Approximate values from a learned model for materials that may not exist (not calculations):

LaNi5P3 [Cmcm], (100) surface / ML-DFT (r2SCAN) / WF 4.1 eV
ZnGeTeO6 [P-31c, No. 163] / ML-DFT (r2SCAN) / ε_s 12